ML estimates for real and hypothetical materials

At the ML-HSE06 on a learned potential's paths level, Li vacancy migration in Ba2Li2NiO2Se2 in I4/mmm, tetragonal (ion charge: 1, path: the easiest) shows a migration barrier of 0.56 eV.